Learned estimates of DFT results for known or invented materials (not calculations).

compound  symmetry  case  method  remark  result
Rb3AgCr2O8  P-3m1  -  ML-r²SCAN  without LO-TO splitting  highest Γ-point phonon frequency 962 cm-1
C2Cs2HgO6  C2/m, #12  -  ML-r²SCAN  -  mh* 1.84 m_0
GeTc2V  Fm-3m, #225  (1 1 0) slab  ML-r2SCAN+rVV10  -  work function φ 4.67 eV
glassy (B2O3)0.472(Al2O3)0.287(Ta2O5)0.093(GeO2)0.148  -  -  ML-r2SCAN+rVV10  a learned potential made the glass  density 3.18 g/cm³
glassy (La2O3)0.235(SiO2)0.395(TiO2)0.37  -  -  an ML model of a learned potential  -  density 4.59 g/cm³
hexagonal Ti2InN(0001) deposited on cubic AlP(111)A  -  -  ML-r2SCAN+rVV10  this method failed a lab check  W_sep 3.18 J m-2
AlSr  Pm-3m, #221  (2 1 1) slab  ML-r²SCAN  -  work function φ 2.64 eV
MgZrRhIn  F-43m  -  ML-r²SCAN  -  shear modulus of elasticity 47.7 GPa